Surrogate-model predictions

surrogate r²SCAN+rVV10 run on Cu(100) (Fm-3m) on a ZnGeAs₂(100) (I-42d) substrate (remark: this method failed a lab check: work of separation) finished: ideal work of separation (W_sep) = 1.91 J/m2